Machine-learning estimates for real and hypothetical materials

With ML-r²SCAN+rVV10 with HSE06 band edges, we obtain for P6/mmm YSi2(10-11) on P-3m1 CaMg2N2(0001) (remark: this method failed a lab check) an electron injection barrier of 2.08 eV. Calculations on Ca(110) on Ca₃WO₆(010) with ML-r²SCAN+rVV10 with HSE06 band edges (remark: this method failed a lab check) yield an electron injection barrier of 0.17 eV. Calculations on Pnma SrRuO3(100) on Fd-3m ZnAl2O4(110) with ML-r²SCAN+rVV10 with HSE06 band edges (remark: this method failed a lab check) yield an electron injection barrier of 3.32 eV. Calculations on Nb₃Pt(111) on hexagonal MoTe₂(0001) with ML-r²SCAN+rVV10 with HSE06 band edges (remark: this method failed a lab check) yield an electron injection barrier of 0.42 eV. Calculations on MoB(001) on tetragonal GeO₂(110) with ML-r²SCAN+rVV10 with HSE06 band edges (remark: this method failed a lab check) yield an electron injection barrier of 0.51 eV. Calculations on I4/m Nb5Te4(110) on Fm-3m LaN(100) with ML-r²SCAN+rVV10 with HSE06 band edges (remark: this method failed a lab check) yield an electron injection barrier of -0.39 eV. Calculations on YH₂(111) on GaAs(111)B, lattice match 2 with ML-r²SCAN+rVV10 with HSE06 band edges (remark: this method failed a lab check) yield an electron injection barrier of 0.78 eV. Calculations on Zr₂InN(0001) on Cu₃NbSe₄(110) with ML-r²SCAN+rVV10 with HSE06 band edges (remark: this method failed a lab check) yield an electron injection barrier of 0.56 eV. Calculations on Ni₃Sn₄(100) on GeSe(100) with ML-r²SCAN+rVV10 with HSE06 band edges (remark: this method failed a lab check) yield an electron injection barrier of 0.64 eV. With ML-r²SCAN+rVV10 with HSE06 band edges, we obtain for Fm-3m TaC(100) on P-31m CaSb2O6(10-12) (remark: this method failed a lab check) an electron injection barrier of 0.57 eV. With ML-r²SCAN+rVV10 with HSE06 band edges, we obtain for P-6m2 NbN(10-10) on P6322 CaTa4O11(11-20) (remark: this method failed a lab check) an electron injection barrier of 2.13 eV. With ML-r²SCAN+rVV10 with HSE06 band edges, we obtain for NbP(001) on Mg₂GeO₄(110) (remark: this method failed a lab check) an electron injection barrier of 1.39 eV. With ML-r²SCAN+rVV10 with HSE06 band edges, we obtain for ScGe(001) on SrGa₂Te₄(010) (remark: this method failed a lab check) an electron injection barrier of -0.14 eV. With ML-r²SCAN+rVV10 with HSE06 band edges, we obtain for Au(111) on PtS₂(0001) (remark: this method failed a lab check) an electron injection barrier of 0.42 eV. With ML-r²SCAN+rVV10 with HSE06 band edges, we obtain for P4/mmm BaNb4O6(001) on F-43m InAs(110) (remark: this method failed a lab check) an electron injection barrier of -0.43 eV. With ML-r²SCAN+rVV10 with HSE06 band edges, we obtain for R-3m Y2C(0001) on I-42d CuGaSe2(101) (remark: this method failed a lab check) an electron injection barrier of 0.21 eV.